Surrogate-model predictions

Within ML-HSE06 hybrid DFT, B-site K paired with B-site Mg in hexagonal boron nitride is found to have an association energy (neutral defects, energy cost of separating the pair) of 2.32 eV. C at an interstitial site paired with F at an interstitial site in monoclinic zirconium dioxide was studied in ML-HSE06 hybrid DFT, where its association energy (C_i^-2 + F_i^-1 ⇌ (C_i-F_i)^-3, energy cost of separating the pair) equals 0 eV. Within surrogate HSE06 hybrid DFT, Be-site Y paired with N at an interstitial site in alpha-beryllia is found to have an association energy (Y_Be^+1 + N_i^-1 ⇌ (Y_Be-N_i)^0, energy cost of separating the pair) of 1.46 eV. Within ML-HSE06 hybrid DFT, a monovacancy paired with Co at an interstitial site in diamond-cubic germanium (space group Fd-3m, cubic) is found to have an association energy (V_Ge^-4 + Co_i^+1 ⇌ (V_Ge-Co_i)^-3, energy cost of separating the pair) of 1.73 eV. Within ML-estimated HSE06 hybrid DFT, Al-site Sn paired with Al-site W in w-aluminum nitride is found to have an association energy (EF at the VBM, energy cost of separating the pair) of -1.67 eV. Si-site Ge paired with Si-site Y in β-silicon nitride was studied in ML-predicted HSE06 hybrid DFT, where its association energy (neutral defects, energy cost of separating the pair) equals 0.07 eV. Within ML-HSE06 hybrid DFT, a substitutional As impurity paired with Mn at an interstitial site in c-silicon is found to have an association energy (As_Si^+1 + Mn_i^+1 ⇌ (As_Si-Mn_i)^+2, energy cost of separating the pair) of -0.3 eV. O-site C paired with N at an interstitial site in rutile stannic oxide was studied in ML-HSE06 hybrid DFT, where its association energy (EF at midgap, energy cost of separating the pair) equals 2.47 eV. Hf-site In paired with N at an interstitial site in m-hafnia was studied in ML-estimated HSE06 hybrid DFT, where its association energy (In_Hf^-1 + N_i^+3 ⇌ (In_Hf-N_i)^+2, energy cost of separating the pair) equals 1.35 eV. Within ML-estimated HSE06 hybrid DFT, Ti-site Li paired with Cr at an interstitial site in tetragonal STO is found to have an association energy (Li_Ti^-3 + Cr_i^+1 ⇌ (Li_Ti-Cr_i)^-2, energy cost of separating the pair) of 0.58 eV. Within surrogate HSE06 hybrid DFT, O-site Cl paired with Cu-site Y in cuprite (copper(I) oxide) is found to have an association energy (Cl_O^-1 + Y_Cu^+2 ⇌ (Cl_O-Y_Cu)^+1, energy cost of separating the pair) of 1.28 eV. C on O's site next to interstitial Li in θ-Al2O3 (space group C2/m) was studied in estimated HSE06 hybrid DFT, where its association energy (C_O^+3 + Li_i^+1 ⇌ (C_O-Li_i)^+4, energy cost of separating the pair) equals -1.2 eV. Within surrogate HSE06 hybrid DFT, In-site Hf paired with a P monovacancy in zinc blende indium(III) phosphide (space group F-43m, cubic) is found to have an association energy (Hf_In^+1 + V_P^+1 ⇌ (Hf_In-V_P)^+2, energy cost of separating the pair) of -0.26 eV. La-site Ga paired with an O interstitial in A-lanthana was studied in ML-estimated HSE06 hybrid DFT, where its association energy (EF at the CBM, energy cost of separating the pair) equals 0.16 eV. Within estimated HSE06 hybrid DFT, Lu on Ce's site next to N on O's site in ceria (CeO2) (space group Fm-3m) is found to have an association energy (neutral defects, energy cost of separating the pair) of 1.45 eV. Within surrogate HSE06 hybrid DFT, Ga-site P paired with Ga-site Si in monoclinic gallium(III) oxide is found to have an association energy (P_Ga^+2 + Si_Ga^+1 ⇌ (P_Ga-Si_Ga)^+3, energy cost of separating the pair) of -0.48 eV. Within estimated HSE06 hybrid DFT, Na on Zn's site next to Zr on Zn's site in wurtzite ZnO (space group P63mc) is found to have an association energy (Na_Zn^-1 + Zr_Zn^+2 ⇌ (Na_Zn-Zr_Zn)^+1, energy cost of separating the pair) of 1.06 eV. Ga-site Al paired with In-site Be in monoclinic IGZO (space group P2/m, monoclinic) (long-range-ordered alloy) was studied in ML-predicted HSE06 hybrid DFT, where its association energy (Al_Ga^0 + Be_In^0 ⇌ (Al_Ga-Be_In)^0, energy cost of separating the pair) equals 0.03 eV. Sn on Si's site next to interstitial vanadium (V, which isn't a vacancy) in zinc-blende SiGe (space group F-43m) (an ordered alloy) was studied in ML-estimated HSE06 hybrid DFT, where its association energy (neutral defects, energy cost of separating the pair) equals 0.16 eV. Within ML-estimated HSE06 hybrid DFT, Br on O's site next to a vacancy of O in HfZrO4 (space group Pc) (an ordered alloy) is found to have an association energy (Br_O^-1 + V_O^0 ⇌ (Br_O-V_O)^-1, energy cost of separating the pair) of 0.86 eV. N-site F paired with Li at an interstitial site in alpha-gallium(III) nitride was studied in ML-predicted HSE06 hybrid DFT, where its association energy (neutral defects, energy cost of separating the pair) equals 0.44 eV. Si-site Sc paired with O at an interstitial site in 3C-silicon carbide was studied in ML-HSE06 hybrid DFT, where its association energy (neutral defects, energy cost of separating the pair) equals 1.24 eV. F-site Cl paired with a F interstitial in alpha-calcium fluoride was studied in ML-estimated HSE06 hybrid DFT, where its association energy (Cl_F^0 + F_i^0 ⇌ (Cl_F-F_i)^0, energy cost of separating the pair) equals 1.49 eV. Ge-site As paired with Cu at an interstitial site in rutile germania was studied in surrogate HSE06 hybrid DFT, where its association energy (As_Ge^-1 + Cu_i^+1 ⇌ (As_Ge-Cu_i)^0, energy cost of separating the pair) equals 1.21 eV. An O monovacancy paired with Cu at an interstitial site in cubic indium(III) oxide was studied in ML-predicted HSE06 hybrid DFT, where its association energy (V_O^+1 + Cu_i^+1 + e⁻ ⇌ (V_O-Cu_i)^+1, energy cost of separating the pair) equals 0.73 eV. W-site Hf paired with W-site Ta in tungstenite (tungsten disulphide) (space group P63/mmc, hexagonal) was studied in ML-predicted HSE06 hybrid DFT, where its association energy (EF at the CBM, energy cost of separating the pair) equals -1.09 eV. A substitutional Si impurity paired with Cu at an interstitial site in diamond (carbon) was studied in ML-estimated HSE06 hybrid DFT, where its association energy (EF at the CBM, energy cost of separating the pair) equals 0.58 eV. Zn-site Ge paired with a S-on-Zn antisite in zinc blende ZnS was studied in ML-HSE06 hybrid DFT, where its association energy (neutral defects, energy cost of separating the pair) equals 0.84 eV. Within ML-HSE06 hybrid DFT, Ga-site Ag paired with Ga-site Lu in gallium antimonide-I is found to have an association energy (Ag_Ga^-2 + Lu_Ga^0 ⇌ (Ag_Ga-Lu_Ga)^-2, energy cost of separating the pair) of 0 eV. Mg-site Ca paired with K at an interstitial site in rock salt magnesia was studied in ML-HSE06 hybrid DFT, where its association energy (neutral defects, energy cost of separating the pair) equals 0.01 eV. Within ML-predicted HSE06 hybrid DFT, Sc-site Ag paired with K at an interstitial site in C-type scandia is found to have an association energy (Ag_Sc^-1 + K_i^+1 ⇌ (Ag_Sc-K_i)^0, energy cost of separating the pair) of 0.75 eV. O-site Cl paired with Si-site Ga in zircon-type ZrSiO4 was studied in estimated HSE06 hybrid DFT, where its association energy (Cl_O^+2 + Ga_Si^+1 ⇌ (Cl_O-Ga_Si)^+3, energy cost of separating the pair) equals 1.19 eV.